Machine-learning estimates, not calculations

ML-predicted HSE06 predicts that the S_C-K_i pair in 4H-SiC (remark: shallow levels aren't counted) has a +3/+2 level below the conduction band minimum of 1.19 eV.

estimated r2SCAN gives Co_int in charge state +1 in monoclinic HfO2 a long-range migration barrier of 3.01 eV.